Estimates, from a fitted model

Table. ML-estimated band gap [electron volts].
La0.05Y1.95Se3: 1.95
Cs2CdTe2: 2.97
PbO1.95Se0.05: 1.77
Al1.9Ga0.1O3 [R-3c, rhombohedral]: 8.49
CaEr2S4: 2.92
BCo4SbO8: 2.62
K3Ta2Se11F: 1.68
N0.8As0.2: 3.92
Ga1.9Al0.1NiO4: 3.94
Cd0.75Mg0.25Te: 1.92
MgSnP2: 1.92
DyBi0.4Fe0.6O3: 1.95
Co5Te4Cl2O12: 3.08
SrCuW2O6: 1.01
BaCo0.7Ni0.3SeO: 1.20
Cu2GeTe2.17S0.83: 0.55
Be2SmInSe5: 1.99
Rb0.08Cs0.92InTe2: 2.01
LaMn0.05Zn0.95BrO: 2.51
BaPdI3.99Cl0.01O12: 1.94
Ag2MgSiTe4 [I-4, tetragonal]: 1.80
La0.9Gd0.1OI: 4.70
Sm2Zn6Se3O15: 4.24
LiVNi0.3Cu0.7O4: 2.11
MnAl2Cl8: 5.46
TeSbCo: 0.26
K0.01Rb0.99F: 10.13
ScBi0.98S0.02O3: 3.13
MgSnAs2: 1.11
Ca0.95Eu0.05B6: 1.24
Na0.01Ga9Ag0.99Te14: 1.09
EuTmV2ZnS9: 1.28